Within ML-r2SCAN+U, Mg2Rh2O5 (space group P-3) is found to have a heat of formation of -1.82 eV/atom.

Within ML-r2SCAN+rVV10 with HSE06 band edges, the 1L-GaTe/TaSe₂ interface (remark: this method failed a lab check) is found to have a φBn of 1.66 eV.

Within ML-HSE06 with spin–orbit coupling, Zn₀.₈₁₂₅Cd₀.₀₆₂₅Mg₀.₁₂₅Te/InAsSb (50% Sb) (substrate: GaSb(110)) (remark: this method failed a lab check) is found to have a ΔEc (InAs₀.₅Sb₀.₅ relative to Zn₀.₈₁₂₅Cd₀.₀₆₂₅Mg₀.₁₂₅Te) of -1.19 eV.

Within ML-r2SCAN+rVV10, Sr₃AcSnHSe₇ (space group C2/m, No. 12) is found to have a predicted energy band gap of 1.25 eV.

The (110) surface of Zr2NbPt (space group Ama2) was studied in ML-r2SCAN, where its work function φ equals 3.62 eV.

A neutral Zn vacancy in Hf2Zn3Si4 (space group Cmce) (Zn-rich) was studied in ML-r2SCAN, where its E_f equals 0.24 eV.

Within ML-r2SCAN, neutral V_Sn in lutetium stannate (space group Fd3̄m, No. 227) (tin-rich environment) is found to have an E_f of 10.69 eV.

Within ML-r2SCAN+rVV10, IrGa₂Sb (space group P4̄m2, No. 115) is found to have a predicted energy band gap of 0.00 eV.

Sr₇PdSn₈F₄₈ (space group Fm3̄m, No. 225) was studied in ML-r2SCAN, where its CBM effective mass equals 10.4 m₀.

Pt_Te in CaTe₂O₅ (space group P2₁/c, No. 14) (at the defect's most favorable μ limit) was studied in ML-r2SCAN with HSE06 band edges (remark: further charges may be stable), where its energy of defect formation with the Fermi level at the gap centre equals 2.41 eV.

Sr₂Rh₆AsGe (space group C2/m, No. 12) was studied in ML-r2SCAN, where its predicted energy band gap equals 0.00 eV.

Within ML-r2SCAN+rVV10 with HSE06 band edges, the 1L-MoSe₂/NbSe₂ interface (remark: this method failed a lab check) is found to have a φBn of 1.63 eV.